According to ML-r2SCAN+rVV10, As1 Co1 Ge1(010) in Pmn21, no. 31 has a WF of 4.88 eV.

According to ML-r2SCAN+rVV10, W5Si3(101) with a RuAl(110) overlayer (remark: this method failed a lab check) has a reversible work per unit area to separate the interface into two free surfaces of 4.35 J/m^2.

At the ML-r2SCANh level, Cd2 O3 in P21/c, no. 14 shows an optical permittivity ε_opt of 5.00.

At the ML-r2SCAN+rVV10 level, the aluminum oxide Al2O5 in C2/m, no. 12 shows an effective mass of electrons of 1.55 m_e.

According to ML-HSE06, Fe1 Lu1 O6 Te1 in P212121, no. 19 has an estimated electronic band gap of 3.69 eV.

According to ML-r2SCAN+rVV10, Cr1 F2 O2 in I-42d, no. 122 has a formation energy from the elements of -2.04 eV per atom.

At the ML-r2SCAN level, rock salt ZrP(100) shows a WF of 3.73 eV.

According to ML-r2SCAN+rVV10 with HSE06 band edges, N on Se's site in Ge4TeSe3 in R3m (in the growth that favours it most) (remark: further charges may be stable) has a defect formation enthalpy with the Fermi energy at midgap of 1.94 eV.

At the ML-r2SCAN with HSE06 band edges level, carbon incorporated on the arsenic sublattice in calcium aluminum arsenide CaAl2As2 in R-3m, no. 166 (remark: further charges may be stable) shows a (0/1-) CTL above the VBM of 0.01 eV.

At the ML-r2SCAN+rVV10 with HSE06 band edges level, P42/mnm MgSb2O6(101) on P-4m2 AlInP2(100) [zincblende (110)] shows a valence band discontinuity ΔE_v (positive if higher in the film) of -2.45 eV.

At the ML-r2SCAN with HSE06 band edges level, the indium vacancy in In6 S1 Se8 Zn1 in Pca21, no. 29 (optimal growth conditions for forming the defect) (remark: further charges may be stable) shows a defect formation enthalpy with the Fermi energy at midgap of 1.53 eV.

According to ML-r2SCAN, Hf1 Li1 O6 Sb1 Sr1 in F-43m, no. 216 has an effective mass of a hole (m*_h) of 2.07 m_e.

According to ML-r2SCAN with hybrid band edges, amorphous Hf0.9Ti0.1O1.71N0.19 on InSb (remark: a learned potential made the glass; this method failed a lab check) has a conduction band discontinuity (insulator minus the semiconductor) of 2.66 eV.

According to ML-r2SCAN, a neutral Rh vacancy in MoRh3 in P63/mmc (Rh-rich) has a ΔE_f of 2.35 eV.

At the ML-r2SCAN+rVV10 level, amorphous Si49Ge34Fe17 oxide (remark: a learned potential made the glass) shows a density (d) of 3.03 g/cm3.

At the ML-r2SCAN+rVV10 with HSE06 band edges level, the MgAl2C2(10-11)/CsHgF3(110) interface shows a valence band discontinuity ΔE_v (positive if higher in the film) of 1.79 eV.